CsTi₆C₄O₄ [P2₁/m]
functional: ML-r²SCAN
free-carrier plasma frequency: 2.42 eV

interface of SrHfO₃ with LaAl₀.₂₅Sc₀.₇₅O₃ on a (001) YInO₃ substrate
functional: an ML model of a dielectric-dependent hybrid + SOC
remark: this method failed a lab check
conduction-band edge of the second layer above that of the first layer: 0.41 eV

ordered YSe₀.₂S₀.₈ [C2/m]
functional: ML-r2SCAN, from the Fermi surface
average Drude plasma frequency: 5.14 eV

1L HfSe₂ on a Bi(01-12) electrode
functional: ML-r2SCAN+rVV10
unrelaxed separation energy per unit area: 0.34 J m⁻²

NaTi₄SnSb₃ (sodium titanium tin antimonide) [Pc]
functional: ML-r²SCAN
G: 30.3 GPa

interface of GaSb with Al₀.₅₆₂₅Ga₀.₄₃₇₅As on a (110) InP substrate
functional: ML-HSE06 + SOC
remark: this method failed a lab check
valence-band edge of the first layer above that of the second layer: 1.09 eV

ZnGaPS [Pmm2]
functional: ML-r2SCAN+rVV10
K0: 83 GPa

Cd3Ti on amorphous Al2O3
functional: ML-r²SCAN
remark: a learned potential made the glass
unrelaxed interfacial separation energy per unit area: 0.98 J m⁻²

Ir(111)/ScPO₄(100) (zircon structure) interface
functional: ML-r2SCAN+rVV10 with HSE06 band edges
electron injection barrier: 2.65 eV

Fe₃(TeO₆)(BO₃) [P6₃], 300 K
functional: ML-r²SCAN
isotopically pure lattice thermal conductivity: 7.6 W/m·K

GaAs/In0.3125Ga0.6875As0.3125P0.6875 on GaAs(001)
functional: ML-HSE06 + SOC
remark: this method failed a lab check
valence-band edge of the first layer above that of the second layer: 0.26 eV

trigonal SnSe₂(0001)/A-type Nd₂O₃(0001) junction
functional: ML-r2SCAN+rVV10 with HSE06 band edges
remark: 4f levels left out
valence-band edge of the film above that of the substrate: 0.10 eV

interface of CaZrO₃ with KTa₀.₇₅Nb₀.₂₅O₃ on a (001) GdScO₃ substrate
functional: an ML model of a dielectric-dependent hybrid + SOC
remark: this method failed a lab check
conduction-band edge of the second layer above that of the first layer: -2.43 eV

Nb6FeSbO19 [Fdd2]
functional: ML-r²SCAN
hole eff. mass: 6.6 m₀

ZnS0.875Se0.125/AlAs0.0625P0.9375 on ZnS(001)
functional: ML-HSE06 + SOC
remark: this method failed a lab check
conduction-band edge of the second layer above that of the first layer: -0.52 eV

WMoN4 [C2]
functional: ML-r²SCAN
electron-phonon resistivity at 300 K: 44.2 μΩ-cm